Surrogate-model predictions

We ran surrogate HSE06 on a complex of a Sn_Ti substitution and a vacant Ti site in rutile (TiO2) and found that its neutral complex dissociation energy is 0.03 eV. We ran ML-predicted HSE06 on Mg on the Al sublattice paired with a single Fe atom replacing Al at nearest-neighbour distance in wurtzite AlN (P63mc) and found that its binding energy with pair and constituents neutral is 0.5 eV. We ran estimated HSE06 on C occupying one Si site directly beside a single Ge atom replacing C in 4H-SiC (remark: shallow levels aren't counted) and found that its transition level above valence band (+1/0) is 0.64 eV. When a Zr_Al substitution beside a Mg_Al substitution in θ-Al2O3 is calculated with ML-HSE06 (remark: shallow levels aren't counted), the transition level above valence band (0/-1) is 5.87 eV. We ran ML-estimated HSE06 on Mg in place of one Zr atom paired with a Cr_i interstitial in HfZrO4 (Pc) (an ordered alloy) (remark: shallow levels aren't counted) and found that its -3/-4 level relative to the VBM is 5.53 eV. When the Na_Hf-Cu_i pair in monoclinic HfO2 is calculated with ML-estimated HSE06 (remark: shallow levels aren't counted), the -1/-2 level, VBM-referenced is 3.31 eV. When Ta on Si's site next to Y on Si's site in beta-Si3N4 is calculated with estimated HSE06, the pair binding energy (Ta_Si(+1) + Y_Si(0) → Ta_Si–Y_Si(+1)) is 0.4 eV. We ran estimated HSE06 on Al at a site normally held by Ga immediately neighbouring one P atom in place of a host Ga atom in β-Ga2O3 (remark: shallow levels aren't counted) and found that its depth of the +2/0 level below the CBM is 0.49 eV. When the first-neighbour pair formed by Ga substituting for Sc and a single O atom replacing Sc in bixbyite Sc2O3 is calculated with ML-predicted HSE06 (remark: shallow levels aren't counted), the +1/0 transition level relative to the CBM (downward) is 2.98 eV. We ran ML-predicted r2SCAN on interstitial Co atoms with charge 0 in GaAs (F-43m) (zinc-blende) and found that its migration barrier is 0.29 eV. When the nearest-neighbour pair of a vacancy left by a missing O atom and a vacant Zr site in monoclinic ZrO2 (P21/c) is calculated with ML-HSE06, the complex binding energy for total charge -2 is 3.08 eV. We ran ML-predicted HSE06 on the Si interstitial adjacent to interstitial F in silicon and found that its E_B (neutral) is 2.1 eV. When the C_Te-V_Te complex in zinc-blende CdTe is calculated with ML-estimated HSE06, the energy lowering upon pairing, C_Te(-2) + v_Te(+2) → C_Te–v_Te(0) is 1.13 eV. We ran estimated HSE06 on substitutional Ta on the Ga site and an extra N atom between lattice sites on neighbouring sites in wurtzite GaN (P63mc) (remark: shallow levels aren't counted) and found that its ε(+2/+1) above the valence band maximum is 1.16 eV. We ran surrogate HSE06 on an extra, interstitial Cr atom paired with an extra, interstitial Na atom in α-quartz SiO2 and found that its complex binding energy with E_F at the valence band's top is -1.62 eV. When the 0 state of Ag in interstitial configuration in diamond is calculated with estimated r2SCAN, the energy barrier for diffusion (excluding formation) is 1.92 eV.